Machine-learning estimates, not calculations

Crystal; Space group; Case; Method; Result
NiSi; -; Si-site Ga with an adjacent Si vacancy, orthorhombic; surrogate r2SCAN; migration enthalpy 1.69 eV
SiC; P63mc; interstitial Ru atom in charge state +1, 4H; surrogate r2SCAN; migration barrier 2.29 eV